Note: every value here is a machine-learned estimate of the named method's result; none was calculated or measured. Some random noise has been added.

Q: What is the surrogate HSE E_bind (energy released on pairing) for neutral pair from neutral constituents for a defect pair of a F interstitial and a Ru interstitial (F_i–Ru_i) in alpha-aluminum oxide? A: 5.73 eV.
For the titanium nitride (001)/Hf-terminated strontium hafnate (101) (orthorhombic perovskite type) interface with an amount of phosphorus equivalent to 0.38 ML (remark: not checked against measurements), surrogate r²SCAN gives the interfacial work of separation as 0.24 J/m².
Question: For an extra hydrogen atom between lattice sites at the interface of silicon(111) with an overlayer of hafnium dihydride (remark: an idealized interface), what is the segregation energy (final minus initial energy as the dopant leaves the semiconductor interior for the best interface site) in surrogate r²SCAN? Answer: -1.5 eV.
The entry for Li_Si–Cl_Si in diamond cubic Si (Fd-3m) records the surrogate HSE association energy (energy cost of separating the pair) for neutral defects as 3.47 eV.
With exchange and correlation described by surrogate HSE, the interstitial detachment energy (cost of moving the added interstitial far from the cluster, all species neutral) for the tantalum interstitial bound to a vacancy with two N on neighbouring lattice sites in elemental silicon is 2.1 eV.
We consider a substitutional Ge impurity next to Mo at an interstitial site (Ge_{Si}–Mo_{i}) in diamond cubic Si, for which the surrogate HSE pairing energy (positive means attraction) for neutral pair from neutral constituents is -0.1 eV.
Question: For F on S's site next to Sb on S's site in zinc-blende ZnS (F-43m), what is the binding energy for neutral defects (isolated defects minus complex) in surrogate HSE? Answer: about 2.5 eV.
Turning to one tin atom in place of a host Si atom at the interface of silicon(110) with an overlayer of iridium oxide (rutile type) (remark: an idealized interface), the surrogate r²SCAN interface segregation energy (referenced to the dopant inside the semiconductor, negative if the best interface site attracts it) amounts to -0.5 eV.
When antimony occupying one Si site at the buried interface of scandium antimonide-covered silicon(100) (remark: an idealized interface) is treated with surrogate r²SCAN, the segregation energy (best interface site versus semiconductor bulk, negative values favour pile-up) is -1.6 eV.
For a complex of one vacancy and four Bi on adjoining lattice sites in diamond-cubic Ge (Fd-3m) (remark: all defects neutral), the surrogate HSE cumulative binding energy is 6.1 eV.
For lanthanum phosphate (010) (monazite type) covered first with an amount of manganese equivalent to 0.17 ML and then with rhodium(001) (remark: not checked against measurements), we find the surrogate r²SCAN impurity-modified work of separation to be 0.7 J/m².
[surrogate r²SCAN] The minimum segregation energy (interface minus semiconductor interior, at the most favourable site) for a single boron atom replacing Si placed at the NbRh3 (relaxed from COD 1539040)-on-silicon(100) interface (remark: an idealized interface) is -1.4 eV.
In this work, the segregation energy (best interface site versus semiconductor bulk, negative values favour pile-up) for the silver interstitial where amorphous Dy0.9Si0.1O1.55 meets SiGe(100) (remark: an idealized interface; a learned potential made the glass) at the surrogate r²SCAN level is -2.26 eV.
